Surrogate-model predictions

monoclinic HfO2 [P21/c], nearest-neighbour configuration of the Cu_Hf substitutional defect and the Zr-on-Hf substitution / estimated HSE06 (remark: shallow levels aren't counted) / -1/-2 thermodynamic level below the CBM: 3.71 eV